# Machine-learning estimates for real and hypothetical materials

compound, space group, theory, maximum on-site magnetic moment [μ_B]
Sc2Co21B6, Fm-3m, ML-r2SCAN, 1.92
YInNiO4, I41md, ML-r²SCAN+U, 1.68
EuAgTiO4, Pbcm, ML-r2SCAN, 6.0
Sc2MnNi2Si5, Ibam, ML-r2SCAN, 2.59